Crystal; Space group; System; Theory; Remark; Result
cubic AlBaLaO6Si; F-43m; -; ML-r2SCAN; -; r2SCAN-calculated ε_inf 4.2
tetragonal ordered RbIrRhGe0.75Si0.25As; P4mm; (001) face; ML-r2SCAN; -; surface energy σ 0.2 J m-2
Lu12RuTa3O28; C2; -; ML-HSE06; -; predicted band gap E_g 2.8 eV
La3Sn7 on Si(001), with segregated Cl; -; -; ML-r2SCAN with HSE06 band edges; this method failed a lab check; n-type Schottky barrier height 0.4 eV
triclinic As2Hf8Ir; P-1; -; ML-r2SCAN; -; formation enthalpy -0.6 eV/atom
rhombohedral GaMgSbSe; R3m; -; ML-r2SCAN+rVV10, without spin-orbit coupling, over all directions; -; m_e* 0.12 mₑ
β-YF3-type YF3 (001) with a Ca (111) overlayer; -; -; ML-r2SCAN+rVV10; this method failed a lab check; work of separation W_sep 1.0 J m-2
monoclinic O6PtSi2; P2_1/c; -; ML-r2SCAN and PBEsol; -; static dielectric constant ε_0 7